# Learned estimates of DFT results for materials that may not exist

Crystal; Symmetry; System; Method; Remark; (+/0) CTL above the VBM [eV]
Na2HfSi2O7; P-1; Nb on Hf's site; ML-r²SCAN with HSE06 band edges; further charges may be stable; 3.96
Zn3LaAs3; Ama2, No. 40; substitutional tin on the lanthanum site (SnLa); ML-r²SCAN with HSE06 band edges; further charges may be stable; 0.23
Sr3B2S6; C2/c, No. 15; substitutional neodymium on the strontium site (NdSr); ML-HSE; "further charges may be stable; 4f levels left out"; 2.62
AlGaP2; R3m, No. 160; substitutional tin on the gallium site (SnGa); ML-HSE; further charges may be stable; 2.22
HfMgN2; I4_1/amd, No. 141; substitutional phosphorus on the nitrogen site (PN); ML-HSE; further charges may be stable; 0.40
ZrSi2N4; R-3; Zr on N's site; ML-DD-RSH-CAM; further charges may be stable; 3.58
Na3VO4; C2/c; V on Na's site; ML-r²SCAN with HSE06 band edges; further charges may be stable; 4.21
PdCaP2O7; Imma, No. 74; substitutional yttrium on the calcium site (YCa); ML-DD-RSH-CAM; further charges may be stable; 3.45
CdSr2As2; Cmc2_1, No. 36; vacancy on the arsenic sublattice (VAs); ML-r²SCAN+rVV10 with HSE06 band edges; further charges may be stable; 1.18
C12H9I2N3Pb; Cc, No. 9; hydrogen-on-nitrogen antisite defect (HN); ML-DD-RSH-CAM; further charges may be stable; 0.78
InBO3; R-3c, No. 167; substitutional nitrogen on the oxygen site (NO); ML-r²SCAN with HSE06 band edges; further charges may be stable; 1.04
zinc-blende AlN; -; substitutional carbon on the nitrogen site (CN); ML-HSE; further charges may be stable; 0.90
Ga3BiO6; P-1, No. 2; bismuth self-interstitial (Bi_i); ML-HSE; further charges may be stable; 3.08
CaB4S7; Pmn2_1, No. 31; substitutional fluorine on the sulfur site (FS); ML-HSE; further charges may be stable; 2.85
ScSr2O3F; P4/nmm, No. 129; vacancy on the oxygen sublattice (VO); ML-r²SCAN with HSE06 band edges; further charges may be stable; 3.84
NaSi; C2/c, No. 15; substitutional arsenic on the silicon site (AsSi); ML-r²SCAN with HSE06 band edges; further charges may be stable; 1.00
HgCdO2; R-3m; Cl on O's site; ML-HSE; further charges may be stable; 1.78
Ga3AuAs2Te2; P-4m2, No. 115; tellurium-on-arsenic antisite defect (TeAs); ML-HSE; further charges may be stable; 0.52
Bi6HfO16P2; C2, No. 5; hafnium-on-bismuth antisite defect (HfBi); ML-DD-RSH-CAM; further charges may be stable; 4.61
InLaTe2; I4_1/amd, No. 141; tellurium-on-indium antisite defect (TeIn); ML-HSE; further charges may be stable; 0.16
HfS2; P6_3/mmc, No. 194; substitutional niobium on the hafnium site (NbHf); ML-HSE; further charges may be stable; 0.97
SnZnNaAs; P2_12_12_1, No. 19; zinc-on-arsenic antisite defect (ZnAs); ML-HSE; further charges may be stable; 0.19
CuInSe2; I-42d; F on Se's site; ML-r²SCAN with HSE06 band edges; further charges may be stable; 0.79
TiZrPb2O6; R3m, No. 160; substitutional niobium on the zirconium site (NbZr); ML-HSE; further charges may be stable; 3.27